Estimates, from a fitted model

For each compound: ML-estimated Knoop hardness [gigapascals]; ML-estimated fusion temperature [kelvin]; ML-estimated highest phonon frequency [cm⁻¹]; ML-estimated enthalpy of formation ΔH_f [eV/atom]; ML-estimated bulk modulus B [gigapascals]
Al2Ga2O24Sn3Te6 5.4 1200 865 -1.74 56
Nd₂Si₄Tb₃ 4.9 2000 313 -0.85 76
Te₁₂Y 1.0 790 172 -0.23 27
Cu₂Nb₂P₆Ta 8.0 1600 430 -0.64 150
Rh₂.₀₄Mn₀.₃₅Sb₁.₆₅ 5.3 1500 266 -0.50 150
Ga0.04In0.96N 8 1600 602 -0.11 130
B₀.₇₇P₀.₃₃Rh 11 1700 705 -0.46 240
AlAsF₁₁Sb 2.2 480 839 -2.65 17
Rb2Sm4K4S9 1.6 1500 270 -1.98 37
DyEr2Ti2HO8 10 1900 1190 -3.37 140
Ti0.51V0.49C 33 3000 709 -0.77 260
Al₇Cr₂Ge₄MgY₆ 5.9 1700 354 -0.63 90
HgOs₂Ti 4.9 1900 256 -0.07 210
SnV₂ 4.3 1600 287 -0.16 140
Cu₂OV₄ 7.6 1600 503 -0.58 200
AuCaCd₂ 2.0 1000 165 -0.48 61